# A fitted model's guesses for real and hypothetical materials (not first-principles results)

Formula, Theory, Remark, W_sep [J/m^2]
"Pb2O3(100)/RuSb2(110), fit 2", ML-r²SCAN+rVV10, this method failed a lab check, 1.06
Ho2O3(110)/trigonal Si3N4(10-10), ML-r²SCAN+rVV10, this method failed a lab check, 2.84
PtSe2(0001)/TlInS2(0001), ML-r²SCAN+rVV10, this method failed a lab check, 0.25
Ti8C5(0001)/NaF(100), ML-r²SCAN+rVV10, this method failed a lab check, 0.80